Estimates, from a fitted model

Columns: ML-estimated energy gap [electron volts]; ML-estimated bulk modulus B [GPa]; ML-estimated Debye temperature Θ_D [K]; ML-estimated heat of formation [eV/atom]
Sr3.96Ba0.04SSe3, 3.78, 49, 268, -2.4
Tb1.75In0.25SO2, 3.81, 120, 372, -3.4
BaFe2CuO5, 1.77, 100, 379, -1.9
Sr3Cd5Si4O16, 4.26, 100, 401, -2.6
Sr2Mn0.85In0.15TeO6, 2.89, 130, 408, -2.4
Cu3NbO3Se, 2.23, 63, 292, -1.3
Zr0.94As0.06O2, 5.10, 190, 560, -3.7
GeHgS4Sr, 3.01, 41, 221, -1.0
K2Hg0.9Cd0.1O2, 2.85, 33, 207, -1.2
RbEuPO3, 2.21, 48, 285, -2.7
Yb0.15Fe0.85I3O9, 2.24, 48, 263, -0.64
Lu2SO6, 7.06, 140, 378, -3.0
La0.8Fe1.2WO6, 2.16, 130, 388, -2.5
Pt0.97S1.99O0.01, 0.89, 49, 248, -0.37
CdHgOI, 2.32, 37, 124, -0.70
SrSe0.05S0.95, 4.19, 55, 320, -2.5
orthorhombic CsSrPS4 [Pnma], 3.90, 21, 199, -1.4
LaTeBO2, 2.84, 40, 214, -2.6
Na0.92Rb0.08BiO3, 2.54, 60, 293, -1.3
Zn0.95Cd0.05Te, 2.23, 50, 221, -0.59
Tb4Te3O4, 1.36, 80, 249, -2.9
Eu2S3, 1.69, 80, 264, -2.2
BaMnEuFeO6, 1.68, 140, 411, -2.6
Ba0.2Ca0.8Mg2P2, 2.01, 56, 439, -1.1